Estimates, from a fitted model

For each compound: ML-estimated average volume per atom [Å³]; ML-estimated formation enthalpy [eV/atom]; ML-estimated Debye temperature [kelvin]; ML-estimated modulus of elasticity [GPa]; ML-estimated bulk modulus B [GPa]
Ba₃Nb₂Ag₆O₁₁ = 16.4, -1.9, 246, 74, 77
CuSi₁₄As₂H₁₂S₂O₈ = 16.3, -0.8, 329, 35.4, 21.8
Y₃Mn₃Al₂Si = 19.8, -0.51, 367, 131, 80
Li₂Ca₃Se₄O₁₂ = 14.5, -2.0, 342, 57, 39.9
GeGdAu₄ = 18.9, -0.48, 171, 81, 121
Sr5Ho8Mn4S21 = 22, -2.1, 274, 86, 67
CrSi₆H₈O₃ = 13.5, -0.63, 384, 40.2, 22.6
LiCaAlO₃ = 11.8, -3.1, 601, 126, 91
Ca₄Ni₃NbO₁₂ = 11.2, -2.3, 526, 178, 147
V₂MgH₄C₄K₂O₆ = 12.8, -1.3, 396, 56, 41.1
Hf₃MoO₉ = 11.7, -3.2, 424, 199, 169
NZr₁₀SnC₃O₃ = 14.8, -1.7, 410, 233, 179
HoMn₃Al₇ = 15.6, -0.34, 490, 180, 105
Ho6FeAs2 (P-62m) = 24, -0.77, 236, 99, 69
SrFeBO₄ = 12.0, -2.6, 447, 108, 105
triclinic SrH₄C₅OBr₂F (P1̄, triclinic) = 14.5, -0.78, 203, 17.3, 15.2
Ca₈Si₃Ge₂SO₂₁ = 13.3, -3.1, 497, 104, 94
MnZnP₂O₇ = 11.3, -2.4, 496, 116, 87
Rb₂ReH₉ = 13.7, -0.24, 204, 18.9, 14.6
Ho₂CrH₁₆C₈Cl₂ = 10.6, -0.38, 304, 30.5, 20.6
Na6MgTe4 = 31, -1.1, 198, 27.4, 22.6
Ba₂DyRuO₆ = 14.6, -2.8, 417, 191, 141
C₂₆H₁₈O₄Zn = 10.2, -0.06, 274, 13.6, 11.7
W0.25Ti0.75 = 16.8, -0.01, 235, 82, 135